Machine-learning estimates, not calculations

tetragonal TaMoN(001) covered by orthorhombic PdGe(101) | ML-r2SCAN+rVV10 | ideal work of separation (W_sep) 1.59 J/m2
cubic CaF2(110) covered by cubic Li2S(111) | ML-r2SCAN+rVV10 | ideal work of separation (W_sep) 0.65 J/m2
tetragonal Bi2O2Se(101) covered by hexagonal WC(10-11) | ML-r2SCAN+rVV10 (remark: this method failed a lab check: work of separation) | ideal work of separation (W_sep) 2.1 J/m2
hexagonal Zr2InN(10-10) covered by tetragonal Sn(101) | ML-r2SCAN+rVV10 | ideal work of separation (W_sep) 1.69 J/m2